- cubic PtMg2Sc (F-43m): ML-r2SCAN meta-GGA ħω_p 4.28 eV
- triclinic FeCr7Be16 (P-1): ML-r2SCAN meta-GGA α_V/3 at room temperature 10.2 10⁻⁶/K
- cubic FeY8C3F2 (Fm-3m): ML-r2SCAN meta-GGA shear modulus of elasticity 55 GPa
- Cs2RbAlAs2 (Ibam): ML-r2SCAN+rVV10 predicted band gap 1.12 eV
- Sr2Ni3ZnAs4 (Immm), (010) surface: ML-r2SCAN meta-GGA *CO adsorption energy ΔE from r2SCAN -1.21 eV
- orthorhombic AlOF (Pmmn): ML-r2SCAN+rVV10 effective hole mass 1.64 m_0
- non-crystalline Ni0.63B0.2Si0.17: ML-r2SCAN meta-GGA (remark: a learned potential made the glass) dens. 7.43 g/cm³
- tetragonal YGdLi2F8 (I-4): ML-HSE06 hybrid DFT predicted band gap 9.63 eV
- Ti host with Ru solute at T = 600 K: ML-r2SCAN meta-GGA free energy change per solute atom on segregation from the bulk to grain boundaries -0.54 eV
- Se0.34Te0.31Ge0.25Si0.1 glass: ML-r2SCAN with HSE06's shift (remark: a learned potential made the glass; this method failed a lab check) predicted optical gap E_opt from Tauc extrapolation 0.91 eV
- orthorhombic Ir3Sn6Ti2Mg6 (I2_12_12_1): ML-r2SCAN, quasi-harmonic to first order r2SCAN-calculated average linear thermal expansivity at room temperature 10.6 10⁻⁶/K
- rhombohedral AlGaAu (R-3m): ML-r2SCAN meta-GGA enthalpy of formation -0.33 eV atom⁻¹
- PbTiS2 (P63/mmc): ML-DFT (PBEsol) bulk modulus B 72 GPa
- orthorhombic IrCu2SrO6 (Pnma), Ir_Sr–Sr_Ir double antisite, charge: 0: ML-r2SCAN meta-GGA energy cost of swapping two nearby atoms 4.57 eV
- ScHf2Co2PtSnBiTe (Cm): ML-r2SCAN meta-GGA shear modulus of elasticity 70 GPa
- cubic ZnS(100)/SrMnSn(001) (Pnma) junction, fit 2: ML-r2SCAN+rVV10 with HSE06 band edges valence band offset ΔE_v (positive if lower in SrMnSn) -1.96 eV
- hexagonal Ga3Nb5B (P6_3/mcm), (21-30)-oriented surface: ML-r2SCAN meta-GGA vacuum work function 4.56 eV
- trigonal Zn3Cu2Ge2B3Rh5 (P-3): ML-HSE06 hybrid DFT predicted band gap 0.00 eV
- monoclinic La3SrAs3S9 (P2_1/c): ML-r2SCAN, without spin-orbit coupling, over all directions conduction-band effective mass 1.46 m_0
- Ca3In2Sb2As2 (P-43m), In vacancy, in the growth that favours it most: ML-r2SCAN+rVV10 with HSE06 band edges (remark: further charges may be stable) formation energy with the Fermi level at midgap 1.71 eV
- In0.75Ga0.25P/In0.5Al0.5As0.875Sb0.125 interface, strained to In0.5Ga0.5As (001): ML-HSE06+SOC (remark: this method failed a lab check) conduction band offset ΔE_c (positive if lower in In0.75Ga0.25P) 0.14 eV
- LaCuSe2 (P21/c): ML-r2SCAN meta-GGA shear modulus of elasticity 30.8 GPa
- tetragonal Al4GaCuSe8 (P-42m): ML-r2SCAN meta-GGA conduction-band effective mass 0.28 m_0
- Pt(001) coating on CaF2(110): ML-r2SCAN+rVV10 with HSE06 band edges barrier height Φ_Bn 5.38 eV